Within ML-r2SCAN+rVV10, Bi20.6Nb8.1La8.1O63.2 glass (remark: a learned potential made the glass) is found to have a density ρ of 7.13 g/cm3.
Within ML-r2SCAN+rVV10, tristrontium diphosphide (C2/m) is found to have a bulk modulus of 36.3 GPa.
the CoSi(110) (P213)/SnO2(10-10) (P3221) interface was studied in ML-r2SCAN+rVV10 (remark: this method failed a lab check), where its work per unit area to separate the interface into two free surfaces equals 2.40 J m-2.
Ti8In4ON3 (P-3m1) was studied in ML-hybrid DFT (HSE06), where its predicted band gap equals 0.00 eV.
RbMnNi3Sb3 (Pmm2) was studied in ML-r2SCAN+rVV10, where its formation energy equals -0.28 eV per atom.
Y6Al2GeS14 (P3) was studied in ML-hybrid DFT (HSE06), where its optical permittivity ε_opt equals 6.20.
Within ML-r2SCAN with hybrid band edges, the amorphous Ba0.6Hf0.4S1.4/GaN interface (remark: a learned potential made the glass; this method failed a lab check) is found to have a conduction-band offset ΔEc (Ba0.6Hf0.4S1.4 relative to GaN) of 1.21 eV.
Mg5GaAg2Pd2Se14 (Cmm2) was studied in ML-DFT (r2SCAN), where its predicted band gap equals 0.00 eV.